Predictions of a model fitted to DFT for real and hypothetical materials

- CaMgZn₂P₂ (space group Pmc2₁): ML-r2SCAN interband ε2 (1 eV) 4.82
- ZrPt₂Mo₃ (space group P4mm): ML-r2SCAN interband ε2 (1 eV) 51.3
- VIr₇ (space group I4/mmm): ML-r2SCAN interband ε2 (1 eV) 75
- LaTi3In2Bi3 (space group Ama2): ML-r²SCAN+rVV10 interband ε2 (1 eV) 30.0
- Ca3Cu4In4 (space group Immm): ML-r2SCAN interband ε2 (1 eV) 32.3
- ZrCd₇Ag₆Pd₂Au₁₆ (space group R3m): ML-r2SCAN interband ε2 (1 eV) 44.2
- Pt₅SiSb (space group P4/mmm): ML-r2SCAN interband ε2 (1 eV) 28.8
- Ca₂Y₂Zn₃ (space group Cm): ML-r2SCAN interband ε2 (1 eV) 35.9
- LaY₂V₄Ga₂ (space group C2/m): ML-r2SCAN interband ε2 (1 eV) 33.3
- La₃In (space group P6₃/mmc): ML-r2SCAN interband ε2 (1 eV) 42.7
- Gd6Sn16Ir3 (space group P63/mmc): ML-r2SCAN interband ε2 (1 eV) 39.9
- Ba₂InCu₃Bi₄ (space group P3m1): ML-r²SCAN+rVV10 interband ε2 (1 eV) 15.8